Machine-learning estimates, not calculations

crystal  space group  system  theory  result
bixbyite indium oxide  #206  (Si_O–B_In) defect complex  ML-predicted HSE06  pairing energy (isolated defects minus complex) for (B_In-Si_O)^{4+} from B_In^{0} + Si_O^{4+} 2.52 eV
alpha-Al2O3  R-3c  P on O's site next to Zr on Al's site  estimated HSE06  pairing energy (isolated defects minus complex) for (P_O-Zr_Al)^{0} from P_O^{1-} + Zr_Al^{1+} 1.09 eV
low quartz (silica)  -  (Zr_Si–K_Si) defect complex  ML-HSE06  pairing energy (isolated defects minus complex) for (K_Si-Zr_Si)^{2-} from K_Si^{2-} + Zr_Si^{0} 0.58 eV
4H-SiC  P63mc  Zn on Si's site next to interstitial Cl  ML-estimated HSE06  pairing energy (isolated defects minus complex) for neutral defects 4.1 eV
monoclinic hafnium oxide  -  (Cu_i–F_O) defect complex  ML-HSE06  pairing energy (isolated defects minus complex) for neutral defects 1.45 eV
2H-molybdenum disulfide  -  (C_S–Be_Mo) defect complex  ML-HSE06  pairing energy (isolated defects minus complex) for neutral defects 1.4 eV
diamond-cubic Ge  Fd-3m  Bi on Ge's site next to interstitial Be  ML-HSE06  pairing energy (isolated defects minus complex) for (Bi_Ge-Be_i)^{1+} from Bi_Ge^{1+} + Be_i^{0} 0.44 eV
wurtzite gallium nitride  -  (Mo_Ga–Cl_N) defect complex  ML-predicted HSE06  pairing energy (isolated defects minus complex) for (Cl_N-Mo_Ga)^{5+} from Cl_N^{2+} + Mo_Ga^{3+} -2.57 eV